- CuLa2Zn in P4/mmm: ML-r²SCAN longitudinal sound velocity 3.5 km/s
- Ta5Mo4Ni in P4/mmm: ML-r²SCAN longitudinal sound velocity 5.0 km/s
- AlIrO4 in P2_1/c, monoclinic: ML-r²SCAN+U longitudinal sound velocity 7.2 km/s
- Al2Rh2GeSi in P4mm: ML-r²SCAN longitudinal sound velocity 5.8 km/s
- PtSnO4 in P21212: ML-r²SCAN longitudinal sound velocity 6.1 km/s
- Y3PdAl3P2 in P-62m, hexagonal: ML-r²SCAN longitudinal sound velocity 6.1 km/s
- Sc8Zn2Sn in P-4m2, tetragonal: ML-r²SCAN longitudinal sound velocity 5.3 km/s
- Rh3Sn5 in P4/mmm, tetragonal: ML-r²SCAN longitudinal sound velocity 4.4 km/s
- Ca5Rh in C2/m, monoclinic: ML-r²SCAN longitudinal sound velocity 4.1 km/s
- La2PdPt4Ga3 in P-4m2, tetragonal: ML-r²SCAN longitudinal sound velocity 3.8 km/s
- TaNb14Pt in P4/mmm: ML-r²SCAN longitudinal sound velocity 5.2 km/s
- Ni2O(SO4) in I4_1/amd, tetragonal: ML-r²SCAN+U longitudinal sound velocity 7.0 km/s
- Zr27C26 in P2/m, monoclinic: ML-r²SCAN longitudinal sound velocity 8.2 km/s
- Ba4Ga4Bi2Te10As5 in Fmm2, orthorhombic: ML-r²SCAN+rVV10 longitudinal sound velocity 3.0 km/s
- In2Au6AlSi in R-3m, rhombohedral: ML-r²SCAN longitudinal sound velocity 3.3 km/s
- MnAu4Sb3 in R-3m, rhombohedral: ML-r²SCAN longitudinal sound velocity 3.1 km/s
- Ba8Ir2Au in C2/m, monoclinic: ML-r²SCAN longitudinal sound velocity 2.1 km/s
- Ta2Ni2W3 in R-3m, rhombohedral: ML-r²SCAN longitudinal sound velocity 4.9 km/s
- ScZrZn2 in Amm2, orthorhombic: ML-r²SCAN longitudinal sound velocity 5.1 km/s
- TiZn4Ni5 in P4/mmm: ML-r²SCAN longitudinal sound velocity 5.4 km/s
- RbNW2O8 in C2/c, monoclinic: ML-r²SCAN longitudinal sound velocity 3.4 km/s
- ScCu3O4 in Pm-3n, cubic: ML-r²SCAN longitudinal sound velocity 6.5 km/s
- Gd3NiCuAuAl3 in P-6, hexagonal: ML-r²SCAN longitudinal sound velocity 4.3 km/s
- CsDyS2 in P6_3/mmc, hexagonal: ML-r²SCAN+rVV10 longitudinal sound velocity 4.1 km/s
- Cu3ZnNiSe4 in P-43m, cubic: ML-r²SCAN longitudinal sound velocity 4.2 km/s
- CrRuAs2 in Pmn2_1, orthorhombic: ML-r²SCAN longitudinal sound velocity 5.4 km/s
- V5Sb2 in I4/mmm, tetragonal: ML-r²SCAN longitudinal sound velocity 4.8 km/s
- ZnNi2P2W in F-43m, cubic: ML-r²SCAN longitudinal sound velocity 5.5 km/s
- Ta14H14CuBr4O6 in P-1: ML-r²SCAN+rVV10 longitudinal sound velocity 3.2 km/s
- TaAl2Ge2Mo in P2/m, monoclinic: ML-r²SCAN longitudinal sound velocity 5.8 km/s
- ZrPtIn5 in P4/mmm, tetragonal: ML-r²SCAN longitudinal sound velocity 3.6 km/s
- Cu3P in Pmmn: ML-r²SCAN longitudinal sound velocity 5.1 km/s